Properties predicted by machine learning for real and hypothetical materials.

Calculations on K2In2B2Cr4O16(OH)2 [P-1] with ML-r²SCAN shifted to the HSE06 gap yield a lowest photon energy with direct absorption coefficient α_dir ≥ 1 μm⁻¹ of 4.1 eV.
With ML-r²SCAN+U shifted to the HSE06 gap, we obtain for K2NiF4-type SrLaCoO4 [I4mm] a lowest photon energy with direct absorption coefficient α_dir ≥ 1 μm⁻¹ of 3.1 eV.